Approximate values from a learned model for possibly hypothetical materials.

Na(110) on B-ended ReB2(0001); ML-r2SCAN+rVV10 (remark: this method failed a lab check); interfacial cleavage energy 1.5 J/m²
Pd(001) on VB(111); ML-r2SCAN+rVV10 (remark: this method failed a lab check); interfacial cleavage energy 4.6 J/m²
Pt(111) on ZrN(110); ML-r2SCAN+rVV10 (remark: this method failed a lab check); interfacial cleavage energy 4.2 J/m²
Cd(0001) on BaO-ended BaZrO3(001) (cubic perovskite structure); ML-r2SCAN+rVV10 (remark: this method failed a lab check); interfacial cleavage energy 0.6 J/m²
Pt(001) on La2SiO5(−101); ML-r2SCAN+rVV10 (remark: this method failed a lab check); interfacial cleavage energy 1.3 J/m²
Pb(001) on ZnTiO3(0001); ML-r2SCAN+rVV10 (remark: this method failed a lab check); interfacial cleavage energy 0.6 J/m²
Cu(001) on MoB2(10−14); ML-r2SCAN+rVV10 (remark: this method failed a lab check); interfacial cleavage energy 3.3 J/m²
Sr(111) on LiAlO2(100); ML-r2SCAN+rVV10 (remark: this method failed a lab check); interfacial cleavage energy 0.5 J/m²
TiAl(101) on WO3(001); ML-r2SCAN+rVV10 (remark: this method failed a lab check); interfacial cleavage energy 2.3 J/m²
CoAl(110) on NbC(001) (rock salt structure); ML-r2SCAN+rVV10 (remark: this method failed a lab check); interfacial cleavage energy 2.7 J/m²
Be(0001) on Pt2Si(100); ML-r2SCAN+rVV10 (remark: this method failed a lab check); interfacial cleavage energy 3.2 J/m²
Au(001) on Nb2O5(100); ML-r2SCAN+rVV10 (remark: this method failed a lab check); interfacial cleavage energy 0.6 J/m²
Cu(001) on tetragonal zirconia-type ZrO2(001); ML-r2SCAN+rVV10 (remark: this method failed a lab check); interfacial cleavage energy 1.0 J/m²
Ga(010) on Ti5Si3(10−10) (Mn5Si3 structure); ML-r2SCAN+rVV10 (remark: this method failed a lab check); interfacial cleavage energy 2.6 J/m²
Sb(0001) on Ti2N(111); ML-r2SCAN+rVV10 (remark: this method failed a lab check); interfacial cleavage energy 1.3 J/m²
Sc(0001) on W2C(111); ML-r2SCAN+rVV10 (remark: this method failed a lab check); interfacial cleavage energy 4.0 J/m²
Os(0001) on LaB6(111); ML-r2SCAN+rVV10 (remark: this method failed a lab check); interfacial cleavage energy 3.0 J/m²
Zr(0001) on Mo2N(101); ML-r2SCAN+rVV10 (remark: this method failed a lab check); interfacial cleavage energy 4.7 J/m²
Pt(001) on Ta2C(01−11) (anti-CdI2 structure); ML-r2SCAN+rVV10 (remark: this method failed a lab check); interfacial cleavage energy 5.1 J/m²
Co(0001) on Y2Si2O7(111); ML-r2SCAN+rVV10 (remark: this method failed a lab check); interfacial cleavage energy 1.1 J/m²
Al(111) on CaWO4(112); ML-r2SCAN+rVV10 (remark: this method failed a lab check); interfacial cleavage energy 0.6 J/m²
Cr(110) on NiSi2(111) (fluorite structure); ML-r2SCAN+rVV10 (remark: this method failed a lab check); interfacial cleavage energy 3.5 J/m²
Ga(010) on OsO2(110) (rutile structure); ML-r2SCAN+rVV10 (remark: this method failed a lab check); interfacial cleavage energy 2.3 J/m²
TiN(001) on RuO2(110); ML-r2SCAN+rVV10 (remark: this method failed a lab check); interfacial cleavage energy 2.6 J/m²
V(110) on ZnF2(100); ML-r2SCAN+rVV10 (remark: this method failed a lab check); interfacial cleavage energy 2.5 J/m²
Tl(0001) on Sn-ended Ti2SnC(0001); ML-r2SCAN+rVV10 (remark: this method failed a lab check); interfacial cleavage energy 1.2 J/m²
Sr(111) on Ti-ended Ti3SiC2(0001); ML-r2SCAN+rVV10 (remark: this method failed a lab check); interfacial cleavage energy 2.0 J/m²
Tl(0001) on SrHfO3(001); ML-r2SCAN+rVV10 (remark: this method failed a lab check); interfacial cleavage energy 0.6 J/m²
Pd(111) on TaC(001) (rock salt structure); ML-r2SCAN+rVV10 (remark: this method failed a lab check); interfacial cleavage energy 3.3 J/m²
Zn(0001) on LiF(110); ML-r2SCAN+rVV10 (remark: this method failed a lab check); interfacial cleavage energy 0.4 J/m²
CuAu(101) on CeO2(111); ML-r2SCAN+rVV10 (remark: this method failed a lab check); interfacial cleavage energy 1.0 J/m²
Pd(111) on Ni2Si(100) (Co2Si structure); ML-r2SCAN+rVV10 (remark: this method failed a lab check); interfacial cleavage energy 3.7 J/m²